Surrogate-model predictions

monoclinic HfO2, C_Hf-F_i complex by estimated HSE06 => binding energy (positive if they attract) (C_Hf(0) + F_i(0) → C_Hf–F_i(0)) 1.22 eV
α-Al2O3, C_Al substitution next to interstitial Cu by surrogate HSE06 => pair binding energy at total charge +1 1.94 eV
3C-SiC, substitutional Ge on the Si sublattice beside B at a C site by ML-predicted HSE06 => binding energy at E_F = the valence band's top 0.19 eV